Properties predicted by machine learning for possibly hypothetical materials.

ML-r2SCAN+rVV10 with HSE06 band edges run on monolayer GeSe on PdBi2 (remark: this method failed a lab check) finished: n-SBH = 0.7 eV
ML-r2SCAN+rVV10 run on amorphous aluminum tantalum oxynitride (Ta/(Al+Ta) = 0.4, N/(N+O) = 0.1) (remark: a learned potential made the glass) finished: Young's modulus E = 134 GPa
ML-HSE06 with spin–orbit coupling run on InAsP (P fraction 0.8125)/InAlAs (In fraction 0.8125) heterojunction (substrate: InP(001)) (remark: this method failed a lab check) finished: VBM of InAs₀.₁₈₇₅P₀.₈₁₂₅ relative to In₀.₈₁₂₅Al₀.₁₈₇₅As = -0.3 eV
ML-r2SCAN with HSE06's shift run on a-Si₀.₅₃Zn₀.₂₇Ti₀.₂O₁.₇₃ (remark: a learned potential made the glass; this method failed a lab check) finished: estimated Tauc bandgap Eg = 4.6 eV
ML-r2SCAN run on LaFe2B2N [I4/mmm] finished: shear modulus of elasticity = 83 GPa
ML-RPBE run on Zn₅Au₃Te [#129], (001)-oriented surface finished: N adsorption energy (RPBE) = 2.1 eV
ML-r2SCAN run on a-Al₀.₅₁La₀.₄₉O₁.₅ (remark: a learned potential made the glass) finished: static dielectric constant ε0 = 17
ML-r2SCAN run on MgIn₄Hg₂Se₄S₅ [#4] finished: r2SCAN electronic dielectric constant = 6.3
ML-r2SCAN run on Hf2Si on GaN(000-1) finished: interface energy E_int = -1.2 J/m^2
ML-r2SCAN+rVV10 run on a-Si₀.₅₃Ti₀.₄₁B₀.₀₆O₁.₉₇ (remark: a learned potential made the glass) finished: formation energy = -3.0 eV/atom
ML-HSE06 run on BiSbTe3 [P21/m], (10-1) surface, from the bulk band edges finished: valence band maximum below the vacuum level = 5.2 eV
ML-r2SCAN+rVV10 with HSE06 band edges run on Li₂O(111) (Fm3̄m)/6H SiC(0001)B interface finished: VBM of Li₂O relative to SiC = -2.0 eV
ML-r2SCAN run on Mg₃ZnNi₃Rh₂ [#146] finished: Drude plasma frequency = 3.3 eV
ML-r2SCAN run on Sc₆Pt₅ [#139], (100)-oriented surface finished: WF = 3.5 eV
ML-r2SCAN+rVV10 run on Sm2VO5 [Pnma] finished: hole effective mass = 8 m0
ML-r2SCAN and r2SCAN+rVV10 run on Rb₂PbBr₆ [#225] finished: static dielectric constant ε0 = 8
ML-r2SCAN+rVV10 with HSE06 band edges run on HfO₂(110) (Fm3̄m)/OsAl₂(101) (I4/mmm) interface finished: VBM of HfO₂ relative to OsAl₂ = -4.2 eV
ML-r2SCAN+rVV10 with HSE06 band edges run on Ba₃P₂O₈(0001) (R3̄m)/CaGa₂As₂(101̄4) (R3̄m) interface finished: VBM of Ba₃P₂O₈ relative to CaGa₂As₂ = -4.7 eV
ML-r2SCAN run on Ca₄MgCu₂P₃N [#40] (remark: without LO-TO splitting) finished: highest phonon wavenumber at q = 0 (without LO–TO splitting) = 523 cm^-1
ML-r2SCAN run on Cd₁₅Be₄InS₂₀ [#1] finished: hole effective mass = 2.9 m0
ML-r2SCAN+rVV10 run on Rb₂KTlO₃ [#12] finished: hole effective mass = 8 m0
ML-r2SCAN run on V3Si [Pm-3n] (remark: without LO-TO splitting) finished: highest phonon wavenumber at q = 0 (without LO–TO splitting) = 358 cm^-1
ML-r2SCAN run on PtIr on amorphous HfO2 (remark: a learned potential made the glass) finished: work of separation with slabs frozen at the interface geometry = 1.6 J/m^2
ML-r2SCAN+rVV10 run on Zr₇O₁₁N₂ [#8] finished: shear modulus of elasticity = 76 GPa